Machine-learning estimates, not calculations

According to ML-HSE06 hybrid DFT, the complex formed by a fluorine atom occupying an oxygen lattice site and a nickel atom occupying a hafnium lattice site in monoclinic HfO2 (remark: shallow levels aren't counted) has a (+/0) defect level above the top of the valence band of 1.19 eV. At the ML-estimated HSE06 hybrid DFT level, the complex formed by an iron atom occupying a gallium lattice site and an iron atom occupying a gallium lattice site in β-Ga2O3 (#12) (remark: shallow levels aren't counted) shows a (+/0) defect level above the top of the valence band of 0.67 eV. According to estimated HSE06 hybrid DFT, the complex formed by an iron atom occupying a gallium lattice site and a gallium self-interstitial in α-GaN (remark: shallow levels aren't counted) has a (3+/2+) defect level above the top of the valence band of 0.6 eV. According to ML-HSE06 hybrid DFT, the complex formed by an oxygen atom occupying a carbon lattice site and a selenium atom occupying a carbon lattice site in 4H-SiC (#186) (remark: shallow levels aren't counted) has a (2+/+) defect level above the top of the valence band of 2.55 eV.